ML-r²SCAN and HSE06 gives CaAlO(AsO4) (P21/c) an optical dielectric constant of 2.77. ML-RPBE gives a (021) slab of Ir₃Te₄ (C2/m) a CO adsorption energy (RPBE) of -1.36 eV. ML-hybrid DFT (HSE06) predicts that barium molybdate(VI) (BaMoO₄) (I4₁/a) has an optical dielectric constant of 3.26. ML-DFT (r2SCAN) gives a (021) slab of Au₆Zn₅Ga (Cmmm) a work function of 4.59 eV. ML-DFT (r2SCAN) gives RhGaSn₂ (P6₃/mmc) an estimated band gap of 0.00 eV. ML-DFT (r2SCAN) gives Li5Sm5Si8Ni17Ge4 (P4/nmm) (remark: 4f levels left out) an estimated band gap of 0.00 eV. ML-DFT (r2SCAN) gives a (111̄) slab of Sr₂Li₆SbAsO₁₀ (P1̄) a γ_surf of 0.85 J/m². ML-DFT (r2SCAN) predicts that ordered Er₃FeSi₀.₇₅Ge₂.₂₅ (R3̄m) has a bulk modulus B_0 of 87 GPa. ML-r²SCAN+rVV10 gives Bi(0001) on NbB(111) (CrB structure) (remark: this method failed a lab check) a work of interfacial separation per unit area of 1.32 J/m². ML-r²SCAN+rVV10 predicts that ordered Sr₁.₅Ca₄.₅BiAs₃ (P4/nmm) has a shear modulus G of 25.1 GPa. ML-r²SCAN+rVV10 with HSE06 band edges gives TmIn₃(110) (Pm3̄m)/Th₃N₄(0001) (R3̄m) (remark: this method failed a lab check; 4f levels left out) an E_c − E_F at the interface of 0.55 eV. ML-DFT (r2SCAN) predicts that a-SiAlOxNy (Si:Al = 59:41, O:N = 81:19) (remark: a learned potential made the glass) has a per-atom formation energy of -2.57 eV per atom. ML-r²SCAN with HSE06 band edges predicts that a Li dopant on a Zr site in KYZr₂Te₆ (P3̄1m) (remark: further charges may be stable) has a (0/1−) thermodynamic transition level above the valence band edge of 0.07 eV. ML-GW (G0W0 from r²SCAN) gives Li₂Y(BH₄)S₂ (P3) an estimated band gap of 4.91 eV. ML-DFT (r2SCAN) gives a (010) slab of NH₄CaBr₃ (Pmc2₁) an IP of 7.04 eV. ML-r²SCAN+rVV10 with HSE06 band edges gives single-layer ZrS₂ on a Cu(110) electrode (remark: this method failed a lab check) an E_c − E_F at the interface of 0.35 eV.